Crystal; Symmetry; Case; Method; Remark; Result
Ge in the W matrix (T = 900 K); -; -; ML-r2SCAN meta-GGA; -; grain boundary segregation free energy -1.5 eV
Ca3Cu on amorphous Al2O3 with 2 O/nm² between them; -; -; ML-r2SCAN meta-GGA; a learned potential made the glass; unrelaxed work of separation 2.7 J/m2
CsRb2LuTa2O8(0001); P-3m1; -; ML-r2SCAN meta-GGA; -; ionization potential 6.0 eV
YAsO4; Pbcn; -; ML-r2SCAN meta-GGA; -; isotopically pure average lattice thermal conductivity at 300 K (r2SCAN, BTE) 6 W/m-K
GeSbS; P21/c; neutral germanium vacancy, Ge-rich; ML-r2SCAN meta-GGA; -; formation energy 1.3 eV
Ti3Mn12In; P4/mmm; Mn migration by the interstitial mechanism, path: the easiest; ML-r²SCAN on a learned potential's paths; -; activation barrier for hopping 0.5 eV
TiAl3(112) contact to Al2Se3(0001) (R-3m); -; -; ML-r²SCAN+rVV10 with HSE06 band edges; this method failed a lab check; Schottky barrier to the conduction band 0.0 eV
ML α-In2Se3 (tetrahedral In down)/Zr(10-10) interface; -; -; ML-r²SCAN+rVV10; -; unrelaxed work of separation W_sep 6.1 J/m2
Hf3Ta8TiRh20; Pbam; -; ML-r2SCAN meta-GGA; -; α_V/3 at 300 K 8 10⁻⁶/K
non-crystalline P–Hf–La–O (12.1 at.% P, 12.1 at.% Hf, 8.5 at.% La and 67.3 at.% O); -; -; ML-r2SCAN meta-GGA; a learned potential made the glass; total dielectric constant (electronic + ionic) 13
Ba2CdO3; R-3m; -; ML-r2SCAN meta-GGA; -; hole effective mass 1.9 m0
Mn3Se2S4; P1; sulfur vacancy; ML-DD-RSH-CAM; further charges may be stable; (+1/0) defect level above the top of the valence band 0.4 eV
La0.5Y0.5Al0.5In0.5O3/LaAl0.75Y0.25O3 on LaAlO3(001); -; -; an ML model of a dielectric-dependent hybrid + spin-orbit coupling; this method failed a lab check; valence band offset ΔE_v (positive if lower in LaAl0.75Y0.25O3) -0.2 eV
non-crystalline GeSbTe (atomic ratio Ge:Sb:Te = 46:27:27); -; -; ML-r²SCAN+rVV10; a learned potential made the glass; formation energy per atom 0.1 eV atom⁻¹
Ta7Mo4Ir10; P4mm; (102) surface; ML-r2SCAN meta-GGA; -; surface energy per unit area 3.0 J/m2
Bi(0001) on Sn-ended SrSnO3(010) (orthorhombic perovskite structure); -; -; ML-r²SCAN+rVV10 with HSE06 band edges; -; Schottky barrier to the conduction band 1.0 eV
SrCa2LaRu; P4/mmm; -; ML-r2SCAN meta-GGA; -; formation enthalpy -0.1 eV atom⁻¹
NbAlSn2Sb2; P42mc; (112) surface; ML-r2SCAN meta-GGA; -; r²SCAN ΔE_ads(N) -0.9 eV
ML Bi2Te3/Re(10-10) interface; -; -; ML-r²SCAN+rVV10; -; unrelaxed work of separation W_sep 3.3 J/m2
InGaAs2(100) [zincblende (110)]/Sr3P2O8(01-12) heterostructure; -; -; ML-r²SCAN+rVV10 with HSE06 band edges; -; valence band offset ΔE_v (positive if lower in Sr3P2O8) 3.6 eV
La2Ni4Al5; Fmmm; -; ML-r2SCAN meta-GGA; -; formation enthalpy -0.5 eV atom⁻¹
2L-ScPSe4; -; -; ML-r²SCAN+rVV10; this method failed a lab check; W_sep 0.25 J/m2
Cmc21 HfGeTe4(010) on Pnnm CaBr2(110); -; -; ML-r²SCAN+rVV10 with HSE06 band edges; -; valence band offset ΔE_v (positive if lower in CaBr2) 3.2 eV
BaSi7P10; P1; oxygen substituting for phosphorus; ML-r²SCAN with HSE06 band edges; further charges may be stable; (+1/0) defect level above the top of the valence band 1.3 eV